Estimated by a model fitted to DFT

| compound | theory | remark | interfacial work of separation [J/m²] |
|---|---|---|---|
| P-6m2 MoP(10-10) on Pm-3m LiTl(100) | ML-estimated r2SCAN+rVV10 | - | 1.97 |
| cubic Mo3Ga (100) on C15 ScNi2 (100) | ML-estimated r2SCAN+rVV10 | - | 5.05 |
| Fm-3m KBr(110) on Cc Cu2SnS3(010) | ML-estimated r2SCAN+rVV10 | - | 0.37 |
| Au(001) on LaScO3(100) (orthorhombic perovskite structure) | ML-estimated r2SCAN+rVV10 | this method failed a lab check: a work of adhesion's change between two substrates | 1.07 |
| c-BN (110) on orthorhombic ZnSiN2 (010) | ML-estimated r2SCAN+rVV10 | - | 1.13 |
| γ′-Cu3Al (100) on AlB2-type ThNi2 (10-10) | ML-estimated r2SCAN+rVV10 | - | 3.16 |
| I-42d CuGaS2(101) on I4mm Pb2ZrTiO6(100) [perovskite (110)] | ML-estimated r2SCAN+rVV10 | - | 0.95 |
| orthorhombic RuSb2 (010) on emplectite BiCuS2 (001) | ML-estimated r2SCAN+rVV10 | - | 0.44 |
| I4/mmm TiGa3(001) on Pm-3m Sc3InN(110) | ML-estimated r2SCAN+rVV10 | - | 2.14 |
| TaN-terminated ε-TaN-structured TaN (0001) with a Ca (111) overlayer | ML-estimated r2SCAN+rVV10 | this method has passed no lab check, and failed one on pairs that react | 3.31 |
| Fd-3m Ge(110) on Pa-3 SrN2O6(110) | ML-estimated r2SCAN+rVV10 | - | 0.35 |
| hexagonal MnTe (10-10) on orthorhombic RuSb2 (010) | ML-estimated r2SCAN+rVV10 | - | 0.67 |
| fcc Pb (111) on hexagonal Ru2B3 (10-12) | ML-estimated r2SCAN+rVV10 | - | 2.26 |
| Ag(001) on NiSi(011) (MnP structure) | ML-estimated r2SCAN+rVV10 | this method has passed no lab check, and failed one on pairs that react | 2.21 |
| SrMoO4 (112) with a Sb (0001) overlayer | ML-estimated r2SCAN+rVV10 | this method failed a lab check: a work of adhesion's change between two substrates | 0.32 |
| AlF3 (01−12) with a Ru (0001) overlayer | ML-estimated r2SCAN+rVV10 | this method failed a lab check: a work of adhesion's change between two substrates | 0.45 |